Estimated by a model fitted to DFT

{"compound": "Fd-3m ScNi2(111) on P63/mmc Dy(10-11)", "method": "ML-predicted r²SCAN+rVV10", "separation work [J/m2]": 3.22}